- Sr₂Au₆InSi in #141: ML-DFT-r2SCAN unscreened intraband plasma energy 4.5 eV